Machine-learning estimates, not calculations

ML-r²SCAN+rVV10 run on P-3m1 Zr5Te6(11-20) grown on P63/mmc PdTe(0001) finished: W_sep = 1.98 J/m^2
ML-r²SCAN+rVV10 run on Fm-3m Al(110) grown on Cmmm Ta5B6(010) finished: W_sep = 3.24 J/m^2